Estimates for ideal, clean interfaces

ML-predicted r2SCAN+rVV10 gives the cubic Co₂MnSi (111)/Cu3Au-type VIr₃ (111) interface an interface separation energy of 4.51 J/m². ML-predicted r2SCAN+rVV10 predicts that the cubic SrMg (100)/cubic InP (100) interface (remark: this method failed a lab check: work of separation) has an interface separation energy of 2.75 J/m². ML-predicted r2SCAN+rVV10 predicts that the face-centered cubic Pd (110)/orthorhombic HfGeTe₄ (010) interface (remark: this method failed a lab check: work of separation) has an interface separation energy of 1.9 J/m². ML-predicted r2SCAN+rVV10 gives the cubic Mo₃Si (110)/cubic ZrO₂ (111) interface (remark: this method failed a lab check: work of separation) an interface separation energy of 1.67 J/m². ML-predicted r2SCAN+rVV10 gives the orthorhombic SrSn (111)/tetragonal Ni₂B (101) interface an interface separation energy of 2.41 J/m². ML-predicted r2SCAN+rVV10 predicts that the bct In (110)/cubic Laves phase MgCu₂ (110) interface has an interface separation energy of 2.13 J/m². ML-predicted r2SCAN+rVV10 gives Pnma Nb2C(100) on Pnma AlO2H(100) (remark: this method failed a lab check: work of separation) an interface separation energy of 1.05 J/m². ML-predicted r2SCAN+rVV10 gives the tetragonal CuAlSe₂ (101)/cubic ThO₂ (111) interface an interface separation energy of 0.67 J/m². ML-predicted r2SCAN+rVV10 predicts that I-42m Ag2BaGeS4(100) on P63/mmc InSe(0001) has an interface separation energy of 0.25 J/m². ML-predicted r2SCAN+rVV10 predicts that the CsCl-type HoMg (110)/tetragonal Hf₂Ge (112) interface has an interface separation energy of 2.66 J/m². ML-predicted r2SCAN+rVV10 predicts that the cubic Laves phase MgCu₂ (100)/cubic RuSi (110) interface (remark: this method failed a lab check: work of separation) has an interface separation energy of 3.05 J/m². ML-predicted r2SCAN+rVV10 gives the tetragonal FePd (001)/orthorhombic CaZrO₃ (100) interface (remark: this method failed a lab check: work of separation) an interface separation energy of 1.99 J/m². ML-predicted r2SCAN+rVV10 gives the hexagonal Pt₂Si₃ (0001)/TiSi₂ (021) [Cmcm] interface an interface separation energy of 2.59 J/m². ML-predicted r2SCAN+rVV10 gives Pnma Sr3SiO(100) on Fm-3m LiI(110) an interface separation energy of 0.56 J/m². ML-predicted r2SCAN+rVV10 predicts that Fm-3m Ba2MgWO6(100) on Pbam PbZrO3(001) has an interface separation energy of 2.7 J/m². ML-predicted r2SCAN+rVV10 predicts that the hexagonal Zn (101̄0)/CaCu5-type ThIr₅ (112̄1) interface has an interface separation energy of 3.68 J/m². ML-predicted r2SCAN+rVV10 gives the full-Heusler Co₂FeAl (100)/body-centered cubic W (100) interface an interface separation energy of 5.02 J/m². ML-predicted r2SCAN+rVV10 predicts that the L12 TmIn₃ (100)/B2 NdZn (100) interface has an interface separation energy of 2.2 J/m². ML-predicted r2SCAN+rVV10 predicts that the cubic LuMg (100)/CsCl-type YAg (111) interface has an interface separation energy of 2.37 J/m². ML-predicted r2SCAN+rVV10 gives the cubic Mo₃Ge (100)/cubic ZrIr₃ (100) interface an interface separation energy of 5.31 J/m². ML-predicted r2SCAN+rVV10 gives the hexagonal BaAg₅ (0001)/orthorhombic ScAlN₂ (100) [wurtzite (11-20)] interface (remark: this method failed a lab check: work of separation) an interface separation energy of 1.3 J/m². ML-predicted r2SCAN+rVV10 predicts that the columbite-type MgNb₂O₆ (110)/cubic BaTe (100) interface has an interface separation energy of 0.77 J/m². ML-predicted r2SCAN+rVV10 gives the tetragonal HfSiS (001)/Pu2C3-type Y₂C₃ (100) interface an interface separation energy of 1.37 J/m². ML-predicted r2SCAN+rVV10 predicts that P4/nmm BiOBr(001) on P63/mmc WS2(0001) has an interface separation energy of 0.27 J/m².